The following values are all machine-learning estimates of the named functional's results, rather than calculations or measurements. Some random noise has been added.

The ML-predicted r2SCAN+rVV10 value of the film-substrate work of separation (including relaxation, with the impurity remaining on the surface where it is more stable) for the Sr(001)/Ti-ended Mn5Si3-type Ti5Si3(0001) stack with N at 5.6 atoms per nm² between the layers (remark: this method has passed no lab check, and failed one on pairs that react) is about 1.7 J/m2.
We report the ML-predicted r2SCAN+rVV10 work of separation (relaxed, with the impurity staying on whichever surface gives the lower energy) for the Ti(0001)/rock salt-type ScN(001) stack with a sheet density of 4.0e14 C atoms per cm² between the layers (remark: this method failed its lab check) as about 2.81 J/m².
According to ML-predicted r2SCAN, the interfacial work of separation for CoSi2(111) (fluorite structure) covered first with B at 5.7 atoms per nm² and then with Bi(0001) (remark: not checked against measurements) equals 0.5 J/m2.
In the case of the Ni(001)/SrO-ended cubic perovskite-type SrTiO3(001) junction incorporating N at a dose of 4.0e14 cm^-2 (remark: this method failed a lab check: a work of adhesion's change between two substrates), the relaxed interfacial work of separation from ML-predicted r2SCAN+rVV10 is 1.03 J/m².
With the ML-predicted r2SCAN+rVV10 functional, the relaxed work of separation (cost per unit area of detaching the film, with the impurity on the more favourable face) for the TiAl(101)/Pd-ended PdCoO2(0001) (delafossite structure) interface with C at a coverage of 1/2 ML (remark: this method has passed no lab check, and failed one on pairs that react) works out to 4.75 J/m2.
If ML-predicted r2SCAN is used for La(001) on La2O3(0001) (A-type sesquioxide structure) with B at 7.5 atoms per nm² between them (remark: not checked against measurements), the resulting interfacial work of separation is 0.98 J/m².
